Machine-learning estimates, not calculations

Task: estimate the surrogate r2SCAN meta-GGA result for vacancy-mediated Bi diffusion on the Zr sublattice in ZrN (No. 225) (rock-salt).
Answer: migration barrier 3.99 eV